Rough figures, taken from calculations and perturbed at random

| crystal | symmetry | system | theory | remark | result |
|---|---|---|---|---|---|
| HfO2 | Pca21 | complex of N at an O site and Ta at a Hf site | approximate HSE06 | some electrons of N_O–Ta_Hf(-8) may be the host's own; N_O–Ta_Hf(-8) may not be converged; some electrons of Ta_Hf(-5) may be the host's own; Ta_Hf(-5) may not be converged | binding energy of the -8 complex -0.3 eV |
| α-Al2O3 | - | Si occupying one Al site immediately neighbouring Ge occupying one Al site | approximate HSE06 | some electrons of Ge_Al(-3) may be the host's own; some electrons of Si_Al(-3) may be the host's own | binding energy (Fermi level at the conduction band's bottom) 0.25 eV |